Machine-learning estimates, not calculations

## Fm-3m Cu(110) on Pm-3m CoAl(100)
surrogate r2SCAN+rVV10 results
work of separation W_sep: 4.5 J m⁻²

## PaIr3 (100) [Pm-3m]/SrAg5 (0001) [P6/mmm]
surrogate r2SCAN+rVV10 results
work of separation W_sep: 3.14 J m⁻²